compound	symmetry	method	rms Fermi velocity [×10⁵ m/s]
Hf₃TiFe₅Sn intermetallic	#123	ML-r²SCAN	3.77
Pd5Te	C2/m	ML-r²SCAN	4.03
ZrPt₇ intermetallic	#225	ML-r²SCAN	3.78
molybdenum manganese gallium carbide Mo₂Mn₄Ga₃C₃	#15	ML-r²SCAN	2.36
dicobalt carbide	#60	ML-r²SCAN	1.92
La₂Au₆Al intermetallic	#164	ML-r²SCAN	6.21
BaSrOsZn intermetallic	#160	ML-r2SCAN+rVV10	3.30
Ag₄AsAl₂	#166	ML-r²SCAN	9.3
Ca₄YGa₂Au₁₂ intermetallic	#12	ML-r²SCAN	5.81
V2Rh5P	Pbam	ML-r²SCAN	1.72
FeNi₄Zn₃ intermetallic	#51	ML-r²SCAN	4.06
praseodymium zinc gallium germanide Pr₂Zn₄GaGe	#181	ML-r²SCAN	4.65
yttrium rhodium platinum arsenide YRhPtAs₂	#129	ML-r²SCAN	5.25
ThZn₃ intermetallic	#194	ML-r²SCAN	4.70
lanthanum tin gallium nitride La₄SnGaN	#221	ML-r2SCAN+rVV10	3.54
BaAgMn3	P3	ML-r²SCAN	1.82
Ca₂Cu₂In intermetallic	#15	ML-r²SCAN	4.67
Pt₇Co₄ intermetallic	#12	ML-r²SCAN	3.81
scandium gallium germanide Sc₂GaGe	#11	ML-r²SCAN	3.77
Hf₆CuSn₂ intermetallic	#189	ML-r²SCAN	3.82
La₂Au₄Al₃Ga intermetallic	#115	ML-r²SCAN	5.78
Hf₆PS	#148	ML-r²SCAN	2.97
CoNi6Pd	Fm-3m	ML-r²SCAN	3.99
AlBe₃ intermetallic	#166	ML-r²SCAN	9.5
tungsten niobium carbide W₂NbC₂	#15	ML-r²SCAN	4.61
Ba₂CaZn₂ intermetallic	#127	ML-r²SCAN	3.05
CaLaAs₄Pd₂Rh₂	#36	ML-r²SCAN	3.63
NiIn2Sn4	R-3m	ML-r²SCAN	9.1
Sr₂IrPt intermetallic	#160	ML-r2SCAN+rVV10	4.41
Al₂Ga₃Cu₅Ni₅ intermetallic	#216	ML-r²SCAN	5.67
Mg₅Ge₂Bi₂	#64	ML-r²SCAN	5.95
protactinium indium fluoride PaIn₃F	#65	ML-r2SCAN+rVV10	4.50